These calculated values have been blurred a little, so none is exact

Task: estimate the approximate HSE06 result for the F_O-Y_La pair in A-type La2O3.
Answer: location of ε(+1/-1) above the valence band edge 5.15 eV

Task: estimate the approximate HSE06 result for the Sc-on-Ga substitution next to the Si_Ga substitutional defect in hexagonal GaN.
Answer: charge-conserving binding energy for Sc_Ga(0) + Si_Ga(+1) → Sc_Ga–Si_Ga(+1) -0.17 eV

Task: estimate the approximate HSE06 result for a Ta_Hf substitution beside S substituting for O in monoclinic HfO2 (remark: a level of S_O–Ta_Hf may be missing).
Answer: binding energy (positive if they attract) (S_O(0) + Ta_Hf(+1) → S_O–Ta_Hf(+1)) 0.36 eV

Q: What does approximate HSE06 give for a complex of Al on the Sc site and F at an O site in bixbyite Sc2O3?
A: The binding energy (positive if they attract) (between neutral defects) is 0.23 eV.

Task: estimate the approximate HSE06 result for one F atom in place of a host O atom next to the O monovacancy in low quartz (SiO2) (remark: the host may rearrange around F_O(0)).
Answer: binding energy of the neutral pair 0.38 eV

Q: What does approximate HSE06 give for Na occupying one Mg site directly beside Na at a site normally held by Mg in rock-salt MgO?
A: The complex binding energy, Na_Mg(-1) + Na_Mg(-1) → Na_Mg–Na_Mg(-2) is -0.32 eV.

Task: estimate the approximate HSE06 result for Ca on Zr's site next to Ta on Zr's site in m-ZrO2 (remark: the host may rearrange around Ca_Zr–Ta_Zr(+1); the host may rearrange around Ca_Zr(0)).
Answer: complex binding energy, Ca_Zr(0) + Ta_Zr(+1) → Ca_Zr–Ta_Zr(+1) 0.14 eV

Q: What does approximate HSE06 give for F on O's site next to N on O's site in bixbyite In2O3?
A: The binding energy of the pair in charge state +3 is -0.66 eV.